Machine-learning estimates, not calculations

Crystal, Symmetry, System, Functional, Result
α-Al2O3, -, N on O's site next to Te on O's site, surrogate HSE06, binding energy with pair and constituents neutral 0.73 eV
fluorite CaF2, -, As at a site normally held by F directly beside Si on the Ca sublattice, ML-HSE06, E_B (neutral) 6.76 eV
BAs, F-43m, "lithium hopping via vacancies, zinc-blende, on B's site, paired with a vacancy of B, charge -3", ML-HSE06, migration barrier 3.56 eV
zinc-blende AlAs, -, Ta on Al's site next to a vacancy of As, ML-predicted HSE06, pair binding energy (Ta_Al(+1) + v_As(0) → Ta_Al–v_As(+1)) 1.54 eV